Estimated by a model fitted to DFT

α-Al2O3, +3 state of As in interstitial configuration by estimated r2SCAN -> migration barrier 3.05 eV
SiC (space group P63mc), interstitial P carrying total charge +5, 4H by ML-estimated HSE06 -> activation energy for migration 2.64 eV
ZrO2 (space group P42/nmc), 0 state of Te on O moving with a neighbouring V_O, tetragonal by ML-predicted HSE06 -> migration barrier 2.95 eV
diamond, Ti_int in the +2 charge state by estimated HSE06 -> hopping barrier for long-range diffusion 2.33 eV
AlAs (space group F-43m), mobile interstitial Be in the +2 charge state, zinc-blende by surrogate r2SCAN -> diffusion barrier 0.56 eV